RhZrO3 (R3)
functional: ML-GW (G0W0 from r2SCAN)
predicted band gap: 1.65 eV

K2BaSrZnAs3 (P-1)
functional: ML-HSE
predicted band gap: 0.90 eV

TlBaF5 (Pnma)
functional: ML-HSE
predicted band gap: 4.64 eV

wurtzite-stannite Cu2ZnGeTe4
functional: ML-G0W0 with spin-orbit coupling
predicted band gap: 0.40 eV